Surrogate-model predictions

Compound  Space group  Case  Method  Result
HfO2 (hafnium oxide)  Pca21, no. 29  pair made of a substitutional nitrogen impurity at the oxygen site and a substitutional rhenium impurity at the hafnium site  estimated HSE06  binding energy (positive if they attract) (Fermi level at the host's own trapped hole's level) -2.39 eV
α-quartz SiO2  P3221  Zn on Si's site next to interstitial H  estimated HSE06  binding energy (positive if they attract) (Zn_Si(-1) + H_i(+1) → Zn_Si–H_i(0)) 2.26 eV